Formula  Symmetry  Case  Theory  Remark  Result
HfAg4Se4  I-42m  -  ML-r²SCAN  -  mean lattice thermal conductivity with one isotope of each element at 300 K by the Boltzmann equation in r2SCAN 0.47 W/(m K)
hexagonal BN(0001)/Si2N2O(100) heterojunction  -  -  ML-r2SCAN+rVV10 with HSE06 band edges  -  valence offset (film less substrate) 3.10 eV
K4P4O12·2H2O  P-1  -  ML-HSE06  -  predicted band gap 7.20 eV
Sc6B2N  C2/m  -  ML-r²SCAN  -  bulk modulus 89 GPa
SrMg2Sb2(0001)/Si(100) stack, lattice match 2  -  -  ML-r2SCAN+rVV10  this method failed a lab check  work of separation 1.17 J/m²
CsGaF4·2H2O  C2/c  -  ML-r2SCAN+U  -  hole mass 16.3 m_e
VSi2O6  C2  -  ML-r2SCAN+U  -  formation energy -2.83 eV per atom
LaGe on Ga2AsP(110)  -  -  ML-r2SCAN with HSE06 band edges  this method failed a lab check  electron barrier 1.02 eV
BaAu2O4(110)/CuInS2(110) heterojunction  -  -  ML-r2SCAN+rVV10 with HSE06 band edges  -  valence offset (film less substrate) -1.02 eV
Mg(0001) deposited on BaF2(110) (fluorite type)  -  -  ML-r2SCAN+rVV10  this method failed a lab check  work of separation 0.40 J/m²
Ba2Ir(OH)8  P-42m  -  ML-r2SCAN and HSE06  -  electronic permittivity 2.96
CsICl2(01-12)/PrSF(001) heterojunction  -  -  ML-r2SCAN+rVV10 with HSE06 band edges  4f levels left out  valence offset (film less substrate) -0.31 eV
CrKCl3  P-1  -  ML-r2SCAN+U+rVV10 and HSE06  -  static dielectric constant 6.53
barium bismuth oxide(11-1) surface  C2/m  -  ML-r2SCAN+rVV10  -  surface energy 0.81 J/m²
Th5C6  P63/mcm  carbon vacancy (Vac_{C}) diffusion, path: the easiest  ML-r2SCAN on a learned potential's paths  -  migration barrier 2.08 eV
ZnO(0001)/TiSe interface  -  -  ML-r2SCAN with HSE06 band edges  this method failed a lab check  electron barrier -0.74 eV